Learned estimates of DFT results for real and hypothetical materials (not first-principles results).

| compound | symmetry | case | theory | remark | result |
|---|---|---|---|---|---|
| RbGaI3 | P2_1/c | - | ML-r2SCAN meta-GGA | - | shear modulus 3.92 GPa |
| K12FeNi3O4 | P-1 | - | ML-HSE06 hybrid DFT | - | estimated band gap 0.73 eV |
| Al2RhSe5 | P2_1/m | - | ML-r2SCAN meta-GGA | - | formation energy -0.76 eV per atom |
| Ga2SiTe | I-42d | (110)-oriented surface | ML-RPBE | - | adsorption energy of OH by RPBE -0.38 eV |
| AlxGa1−xN (x = 0.375)/InxAl1−xN (x = 0.125) heterostructure (substrate: AlN(0001)) | - | - | ML-HSE06 with spin–orbit coupling | this method failed a lab check | hole barrier from the first layer into the second 0.16 eV |
| CoCa | P6_3/mmc | Ca/Co site exchange, charge: 0 | ML-r2SCAN meta-GGA | - | energy to exchange two nearby atoms 2.98 eV |
| ordered MgTe0.75S0.25 | Pmn2_1 | Tb substitutional on Mg, at the allowed chemical potentials that minimize its formation energy | ML-r²SCAN+rVV10 with HSE06 band edges | further charges may be stable | formation energy with Fermi level in mid gap 0.57 eV |
| CaMg3SiN4 | I4_1/a | Al substitutional on Mg, at the allowed chemical potentials that minimize its formation energy | ML-r²SCAN with HSE06 band edges | further charges may be stable | formation energy with Fermi level in mid gap -0.27 eV |